| Compound | Symmetry | Method | Mean electron effective mass [m_e] |
|---|---|---|---|
| Ca3Cl2Se2 | C2/m | ML-r2SCAN+rVV10 | 0.64 |
| As2O6Sr3 | P-1 | ML-DFT-r2SCAN | 2.23 |
| As2CeNa5Sb3Si3 | P42 | ML-DFT-r2SCAN | 4.6 |
| P3SbSn2Sr2 | C2 | ML-r2SCAN+rVV10 | 0.33 |
| potassium calcium carbonate fluoride | P-62m | ML-DFT-r2SCAN | 0.64 |
| Lu8O32PrY7 | Cm | ML-DFT-r2SCAN | 2.51 |
| (AuO)2(SeO3)2·5H2O | C2/c | ML-r2SCAN+U+rVV10 | 4.5 |
| In7AlAs8 | P213 | ML-r2SCAN+rVV10 | 0.053 |
| CoCu3O6Rh2 | P-3m1 | ML-r2SCAN+U | 1.02 |
| Rb2Ge2Se5 | C2/c | ML-r2SCAN+rVV10 | 0.73 |
| C3H10N2O3 | Amm2 | ML-r2SCAN+rVV10 | 2.28 |
| Ni5O16Ru2SiY2Zr | Pmc21 | ML-r2SCAN+U | 5.1 |
| Br2H10OS15 | P-1 | ML-r2SCAN+rVV10 | 3.2 |
| LiN7P4 | Pmn21 | ML-DFT-r2SCAN | 1.09 |
| K2S2Zn | Pmmn | ML-r2SCAN+rVV10 | 0.33 |
| AsBe2P3Si2 | C2 | ML-HSE06 with spin-orbit coupling where it matters, over all directions | 0.35 |
| CsFeIAs6 | P312 | ML-DFT-r2SCAN | 1.32 |
| Ba6Au(CN2)2N3 | P21212 | ML-DFT-r2SCAN | 1.19 |
| Cs2La2PaSe6 | P3c1 | ML-r2SCAN+rVV10 | 4.9 |
| AgF6U | P42/mcm | ML-r2SCAN+U | 18.9 |
| Br6HfNi | P-31m | ML-r2SCAN+U+rVV10 | 9.8 |
| AgGeLaTe3 | P21/m | ML-r2SCAN+rVV10 | 0.44 |
| Ag9FrRb2Te6 | Pna21 | ML-r2SCAN+rVV10 | 0.179 |
| La4GaSbS9 | Aea2 | ML-DFT-r2SCAN | 2.9 |
| O7Si2Tl6 | P-3 | ML-DFT-r2SCAN | 0.50 |
| CsLiZrS3 | C2/c | ML-r2SCAN+rVV10 | 0.97 |
| barium orthotellurate | R-3 | ML-DFT-r2SCAN | 0.53 |
| AgC2InO6 | I4/mcm | ML-r2SCAN+rVV10 | 0.59 |
| RbS4Y | P4/nbm | ML-r2SCAN+rVV10 | 0.63 |
| C36H36N2O3Mn | C2 | ML-r2SCAN+rVV10 | 9.7 |
| Ba2MnHfSe5 | Cmc21 | ML-r2SCAN+rVV10 | 0.50 |
| Cr3MgNi9O16Zn3 | R3m | ML-r2SCAN+U | 1.15 |